Estimates from a network trained on simulations for known or invented materials

## non-crystalline Ag12Te25S63 (at.%)
ML-r²SCAN+rVV10 results
remark: a learned potential made the glass
Young's modulus: 20.6 GPa

## non-crystalline W0.73Al0.22Ba0.05O1.71N0.57
ML-r²SCAN+rVV10 results
remark: a learned potential made the glass
Young's modulus: 72 GPa